Rough figures, taken from calculations and perturbed at random

[approximate HSE06] silicon, vacancy on the Si site beside substitutional In on the Si sublattice: fixed-charge binding energy for In_Si(-1) + v_Si(+1) → In_Si–v_Si(0) = 2.35 eV
[approximate HSE06] monoclinic HfO2 (P21/c), indium replacing a hafnium atom paired with titanium on the hafnium site: binding energy (attraction positive) for In_Hf(-1) + Ti_Hf(-1) → In_Hf–Ti_Hf(-2) = 0 eV